Approximate values: calculated results with some random noise added.

What does approximate PBE0 give for the metastable E(4+/3+) - E$_{VBM}$ of a Si–C defect pair (Si$_{N}$–C$_{N}$) in beta-Si$_{3}$N$_{4}$ (P6$_{3}$/m, no. 176) (remark: the host may rearrange around C_N–Si_N(+4); C_N–Si_N(+4) may not be converged)? about 0.0 eV.
Approximate r2SCAN meta-GGA | V$_{Ti}$-mediated Ag$_{Ti}$ diffusion in Ti (P6$_{3}$/mmc, no. 194, hcp) | solute-vacancy binding energy (positive = attractive) | about 0.12 eV
The unrelaxed work of separation W$_{sep}$ for monolayer SnO/PdTe$_{2}$, according to approximate r2SCAN+rVV10, is about 0.68 J m⁻².
Method: approximate HSE06 hybrid DFT; property: binding energy E$_{b}$ (Fe$_{Ga}^{0}$ + Li$_{i}^{1+}$ → (Fe$_{Ga}$–Li$_{i}$)$^{1+}$, > 0 is attractive); structure: a Li–Fe defect pair (Li$_{i}$–Fe$_{Ga}$) in beta-Ga$_{2}$O$_{3}$; value: about 0.3 eV.
The table lists the approximate r2SCAN+rVV10 with HSE06 band edges conduction band offset (CsPbCl$_{3}$ relative to La$_{2}$Hf$_{2}$O$_{7}$) for a CsPbCl$_{3}$(110)/La$_{2}$Hf$_{2}$O$_{7}$(110) heterostructure as about -2.03 eV.
The predicted donor ionization energy (1+/0) for a Zn–N defect pair (Zn$_{Si}$–N$_{Si}$) in Si-I (remark: at or just beyond a band edge in HSE06), using approximate HSE06 hybrid DFT, is 1.77 eV.
We consider C2/m SrBi2O4(100) on Fd-3m ZnGa2O4(110), for which the approximate r2SCAN+rVV10 with HSE06 band edges conduction band offset (SrBi$_{2}$O$_{4}$ relative to ZnGa$_{2}$O$_{4}$) is about 0.95 eV.
The approximate HSE06 hybrid DFT result for the binding energy E$_{b}$ (N$_{i}^{0}$ + N$_{i}^{1+}$ → (N$_{i}$–N$_{i}$)$^{1+}$, > 0 is attractive) of interstitial N next to interstitial N in wurtzite AlN (P63mc) is about 1.9 eV.
If approximate r2SCAN+rVV10 with HSE06 band edges is used for I-42d AgAlSe2(101) on Ia-3d Gd3Ga5O12(110) (remark: 4f levels left out), the resulting valence band offset (AgAlSe$_{2}$ relative to Gd$_{3}$Ga$_{5}$O$_{12}$) is 2.86 eV.
We consider the P-for-Si substitution at plane 3, site 1 (4-fold coordinated by Si) in a-Ti$_{0.33}$Si$_{0.67}$-on-Si contact sample 4, for which the approximate r2SCAN (Ansatz, unrelaxed, k points: 4) segregation energy relative to the bulk is about -0.5 eV.
Note that the approximate r2SCAN meta-GGA energy barrier for three-dimensional migration for Ag$_{i}$ diffusion in C (Fd-3m, no. 227, diamond-cubic, neutral charge state, unpaired electrons: 3) (remark: If the spin changes on the way, to 1 unpaired electrons, the barrier in r2SCAN could be as low as 4.51 eV; If the spin changes on the way, to 1 unpaired electrons, the barrier in HSE06 could be as low as 4.36 eV) is about 6.4 eV.
With approximate HSE06 + spin-orbit coupling, the conduction band offset (AlAs$_{0.8125}$P$_{0.1875}$ relative to In$_{0.125}$Ga$_{0.875}$P) for In0.125Ga0.875P/AlAs0.8125P0.1875 on AlP0.875Sb0.125(110) is about -0.41 eV.
For a system consisting of a W–Sc defect pair (W$_{Hf}$–Sc$_{Hf}$) in ordered Hf$_{0.5}$Zr$_{0.5}$O$_{2}$ (Pc, no. 7, modeled as an ordered alloy), the approximate HSE06 hybrid DFT binding energy E$_{b}$ (neutral pair from neutral constituents, > 0 is attractive) is about 2.97 eV.
System: a vacancy–Cl defect pair (V$_{C}$–Cl$_{C}$) in 4H-SiC; functional: approximate HSE06 hybrid DFT; E$_{CBM}$ - E(3+/2+): about 2.27 eV.
For the C-for-Si substitution at plane 3, site 1 (4-fold coordinated by Si) in a-Zr$_{0.50}$Si$_{0.50}$-on-Si contact sample 3, the change in electron Schottky barrier height expected from approximate r2SCAN (VASP, relaxed) is 0.02 eV.
Within approximate r2SCAN meta-GGA, the binding energy E$_{b}$ (Sn$_{In}^{1+}$ + F$_{i}^{0}$ → (Sn$_{In}$–F$_{i}$)$^{1+}$, > 0 is attractive) for a F–Sn defect pair (F$_{i}$–Sn$_{In}$) in InGaZnO$_{4}$ (P2/m, no. 10, modeled as an ordered alloy) (remark: Sn_In–F_i(+1) is lower with its parts further apart; the host may rearrange around Sn_In–F_i(+1); Sn_In–F_i can rearrange into a lower defect; F_i can rearrange into a lower defect) comes to -0.3 eV.
With exchange and correlation described by approximate r2SCAN (VASP, relaxed, k points: 4, spin orbit: False), the change in electron Schottky barrier height for Sb_i in the a-Ti$_{0.50}$Si$_{0.50}$ layer of a contact to Si (site 1, coordination 4 Ti + 5 Si, sample 23) is 0.02 eV.
